Rough figures, taken from calculations and perturbed at random.

In this work, the migration barrier along [0 1 0] for interstitial vanadium diffusion in InGaZnO₄ (#10, ordered crystalline, charge state +4, unpaired electrons: 1) (remark: In r2SCAN a form with the displaced host atom further from the guest, or the host further rearranged, lies up to 0.4 eV below the lowest compact form) at the approximate r2SCAN level is about 1.36 eV.
[approximate r2SCAN] The 3D migration barrier for vacancy-mediated yttrium diffusion on the gallium sublattice in GaAs (#216, zinc-blende, charge state -3) is about 2.50 eV.
In the approximate HSE06 description of Si on Sc's site next to interstitial H in cubic Sc2O3 (Ia-3), the (-2/0) transition level above the valence band is about 5.10 eV.
When Te migration by the vacancy mechanism in SiC (F-43m, 3C, on Si's site, paired with a vacancy of Si, charge 0) (remark: r2SCAN's barrier changed by +0.47 eV from the smaller supercell to the larger, so it may not be converged in the cell's size; The program warned of excitonic_instability at the lowest form or on the highest hop, so an electronic state may not be the lowest; At the highest saddle the closed shell isn't the lowest electronic state) is treated with approximate r2SCAN, the 3D migration barrier is 5.6 eV.
The GB segregation energy at the energetically preferred site for Ta alloyed with Au (T = 650 K), according to approximate r2SCAN, is about -0.6 eV.
Estimated metastable (+3/+4) transition level above the valence band for a vacancy of O next to a vacancy of O in α-quartz SiO2 (P3221) (remark: v_O–v_O(+4) may not be converged) (approximate HSE06): about 3.47 eV.
Our approximate r2SCAN+rVV10 with HSE06 band edges estimate of the Ec − EF at the interface for a Fm3̄m TiN(100)/Cmc2₁ BaMgF₄(010) stack (remark: this method failed a lab check: a barrier's change between two metals on one substrate) is 0.6 eV.
The value we adopt for the approximate r2SCAN per-defect segregation energy of a Σ3(112) grain boundary in Mo with O in hole 1 and S for its roomy atom and S for its tight atom, in a 6-fold cell is about -1.49 eV.
With the approximate r2SCAN functional, the E(impurity at interface) − E(impurity in bulk Ge) for interstitial O at the Si₀.₅Ge₀.₅/Ge(001) interface (0.78 x 10^14 cm^-2) (remark: the alloy is an ordered stand-in) works out to -1.86 eV.
Going by approximate r2SCAN+rVV10 with HSE06 band edges, the EF − Ev at the interface for monolayer Sb₂Te₃ on a Rh(111) electrode (remark: this method failed a lab check: a barrier's change between two contacts, against spectra) should be 1.42 eV.
Question: For Sc in place of Al, Ga or In at the interface of In0.5Al0.5P on In0.5Ga0.5P(001) (1.55×10¹⁴ per cm²), what is the site energy when replacing gallium in the second atomic layer of In₀.₅Ga₀.₅P, with the main interface site taken as zero in approximate r2SCAN? Answer: 0.0 eV.
The predicted upper bound to the energy barrier for 2D migration in the (0 1 0) plane for interstitial gold diffusion in HfO₂ (#29, polar orthorhombic, charge state -1) (remark: In r2SCAN a form with the displaced host atom further from the guest, or the host further rearranged, lies up to 0.1 eV below the lowest compact form), using approximate r2SCAN, is 1.73 eV.
Approximate r2SCAN predicts the W_sep (unrelaxed) for Hf₃Sb in contact with a-ZrO₂ (remark: a learned potential made the glass) to be 2.75 J/m².
In the approximate HSE06 description of Al substituting for Ge at the interface between GaAs and the Ge(001) substrate (1.55 x 10^14 cm^-2), the energy with respect to the main interfacial site when replacing Ge in the first atomic layer of germanium is about -0.05 eV.
In the case of Pd alloyed with Sc (T = 900 K), the GB segregation energy at the energetically preferred site from approximate r2SCAN is -0.48 eV.
According to approximate r2SCAN, the (-1/0) acceptor level above the valence band for a chlorine–niobium defect pair (Cl_S–Nb_Mo) in molybdenite (MoS₂) (#194) equals 1.03 eV.
Within approximate r2SCAN, the binding energy for C_Si[0] + Ge_Si[0] -> (C_Si–Ge_Si)[0] (positive = bound) for a carbon–germanium defect pair (C_Si–Ge_Si) in α-quartz SiO₂ (#154) comes to about 0.24 eV.
